Surrogate-model predictions

Formula & Functional & Remark & Work of separation W_sep [J/m^2] \\
\hline
Ni₃Sn₄(100) covered by Hf₃Ge₂(111) & ML-r2SCAN+rVV10 & - & 3.2 \\
Mg(0001) on ZrO2(111) (baddeleyite structure) & ML-r2SCAN+rVV10 & this method failed a lab check: a work of adhesion's change between two substrates & 0.8 \\
P63/mmc Be(10-10) on P63/mmc Pt2Si3(10-10) & ML-r2SCAN+rVV10 & - & 2.4 \\
Fd-3m YIr2(111) on Fm-3m K2O(111) & ML-r2SCAN+rVV10 & this method failed a lab check: work of separation & 1.6 \\
FePt(101) covered by ZrC(100) & ML-r2SCAN+rVV10 & - & 2.4 \\
ZnGa₂O₄(100) covered by PbClF(001) & ML-r2SCAN+rVV10 & - & 1 \\
Sr₃P₂O₈(01-15) covered by Ba₃P₂O₈(01-15) & ML-r2SCAN+rVV10 & - & 1.8 \\
Cr₅B₃(112) covered by Au(111) & ML-r2SCAN+rVV10 & - & 3.3 \\
AgInSe₂(101) covered by SnTe(100) & ML-r2SCAN+rVV10 & - & 0.5 \\
Ni₃B(001) covered by CrB(021) & ML-r2SCAN+rVV10 & - & 5.9 \\
P6/mmm YB2(11-20) on Fm-3m Ca(110) & ML-r2SCAN+rVV10 & - & 2.2 \\
Ca₃SiO(001) covered by Zr₃AlN(010) & ML-r2SCAN+rVV10 & this method failed a lab check: work of separation & 1.5 \\
AgScO₂(01-12) covered by MnIr(112) & ML-r2SCAN+rVV10 & this method failed a lab check: work of separation & 1.8 \\
Fd-3m MgCu2(100) on Pm-3n Nb3Ge(100) & ML-r2SCAN+rVV10 & - & 3.5 \\
MnO₂(101) covered by NiGe(001) & ML-r2SCAN+rVV10 & this method failed a lab check: work of separation & 1.8 \\
HfSe₂(0001) covered by PrB₆(111) & ML-r2SCAN+rVV10 & this method failed a lab check: work of separation & 0.4 \\